Estimates, from a fitted model

Table. ML-estimated Young's modulus [GPa].
C7N3V3Zr7, 400
Pt0.2Cu0.8 intermetallic, 150
Ti3Si0.2Ge0.8C2 (P63/mmc), 320
Ta0.09Cu0.91 (R-3m), 150
hexagonal Nb1.8Co1.2 intermetallic (#194), 220
MnPb intermetallic, 67
Co0.59Cu0.41Pt3 intermetallic, 220
P6BiZn4N12, 220
Ta0.09V0.91C (tantalum vanadium carbide), 460
Ta2SbC, 230
Zr4TiCBr4, 80
Hf6Al5 intermetallic, 210
MnSi0.69Sn0.31, 200
Sn0.3In0.7, 29
Al0.64Co6.32Sn0.16W0.88 intermetallic, 250
Ag2Se0.8S0.2, 36
La3Ta10Mo4 intermetallic, 130
trigonal TlH2S2 (#164), 16
TbGa2C2, 220
hexagonal LaTa2P (lanthanum tantalum phosphide) (#194), 160
rhombohedral Rb0.8VCu0.2O3 (rubidium vanadium copper oxide) (#148), 44
Mn3Zn0.92Ni0.08N0.96 (manganese zinc nickel nitride), 200
FeGe2S2, 110
cubic NbN0.9408O0.0392 (#225), 380
cubic LaMgCo4 intermetallic (#216), 80
Hf0.95Ti0.05C0.97 (hafnium titanium carbide), 440
CuNi12 intermetallic, 220
HfTa4O5 (hafnium tantalum oxide), 310
praseodymium orthoniobate, 130
cubic Fe0.9Rh0.1 intermetallic (#229), 200
Ti0.05Zr0.95As (titanium zirconium arsenide), 170
Mg3Ir2 intermetallic, 120